| Compound | Symmetry | Method | Remark | Result |
|---|---|---|---|---|
| amorphous SiO2/HfO2 with an oxide layer of 50% La and 50% Nb, at 10.9×10¹⁴ cations/cm² | - | ML-r2SCAN meta-GGA | a learned potential made the glass; this method failed a lab check; the HfO2 is largely crystalline | ΔV_th -0.37 V |
| Cs7Ca2Zr5NbO18 | C2/m | ML-r2SCAN meta-GGA | - | shear modulus of elasticity 39 GPa |